Machine-learning estimates for materials that may not exist.

[ML-HSE06 hybrid DFT] BaGeSiSe4(001) surface (space group P2_1/m, no. 11), from the bulk band edges: ionization potential (IP) = 5.44 eV
[ML-r2SCAN meta-GGA] NdAlH6 (neodymium aluminum hydride) (space group R-3m, no. 166), (0001) face, from the bulk band edges (remark: 4f levels left out): ionization potential (IP) = 5.62 eV
[ML-r2SCAN+U] Fe11Sr2Ba3Cs3O23(100) surface (space group P2_1, no. 4), from the bulk band edges: ionization potential (IP) = 4.57 eV
[ML-HSE06 hybrid DFT] KMgBr3 (potassium magnesium bromide) (space group Pnma, no. 62), (100) face, from the bulk band edges: ionization potential (IP) = 7.77 eV
[ML-HSE06 hybrid DFT] Ga3Zn6Ta2PN12(011) surface (space group P1, no. 1), from the bulk band edges: ionization potential (IP) = 6.19 eV
[ML-HSE06 hybrid DFT] KAs4O6Br(21-30) surface (space group P6/mmm, no. 191), from the bulk band edges: ionization potential (IP) = 6.40 eV
[ML-HSE06 hybrid DFT] Ta2Hf5Lu5Sb3O30(110) surface (space group P4_2/n, no. 86), from the bulk band edges: ionization potential (IP) = 7.47 eV
[ML-r2SCAN+rVV10] Ga3ZnCdAs3S2(110) surface (space group Cmc2_1, no. 36), from the bulk band edges: ionization potential (IP) = 5.28 eV
[ML-r2SCAN meta-GGA] Na2UCr2O10 (space group C2/m), (20-1) surface, from the bulk band edges: ionization potential (IP) = 8.10 eV
[ML-HSE06 hybrid DFT] Rb2PdCl6 (rubidium palladium chloride) (space group Fm-3m, no. 225), (331) face, from the bulk band edges: ionization potential (IP) = 8.14 eV
[ML-HSE06 hybrid DFT] ZnSnTe2 (zinc tin telluride) (space group I-42d, no. 122), (101) face, from the bulk band edges: ionization potential (IP) = 4.75 eV
[ML-r2SCAN meta-GGA] CuHg2InS4 (copper mercury indium sulfide) (space group I-42m, no. 121), (001) face, from the bulk band edges: ionization potential (IP) = 5.05 eV
[ML-r2SCAN meta-GGA] La2CuTiS5 (lanthanum copper titanium sulfide) (space group Cmc2_1, no. 36), (110) face, from the bulk band edges: ionization potential (IP) = 4.31 eV
[ML-r2SCAN+U] AlSnTaO6 (space group Pbcn), (111) surface, from the bulk band edges: ionization potential (IP) = 7.73 eV
[ML-HSE06 hybrid DFT] C6H12N2O5(20-1) surface (space group C2/c, no. 15), from the bulk band edges: ionization potential (IP) = 7.10 eV
[ML-r2SCAN meta-GGA] PH4LiSO4(110) surface (space group Pna2_1, no. 33), from the bulk band edges: ionization potential (IP) = 6.64 eV